ML-r2SCAN predicts that FeS2 (iron disulfide) (Pa-3, cubic) (remark: without LO-TO splitting) has an ω_max(Γ) of 463 cm⁻¹.
ML-r²SCAN+D3 predicts that a-Si9Sb10Te4S77 (remark: a learned potential made the glass) has a formation energy E_f of -0.15 eV/atom.
ML-r²SCAN+rVV10 predicts that the (001) facet of BeAg2I4 (I-4, tetragonal) has a surface formation energy of 0.22 J/m2.
ML-PBEsol predicts that the (11-3) facet of MgH2Se2O8 (P2_1/c, monoclinic) has an IP of 8.15 eV.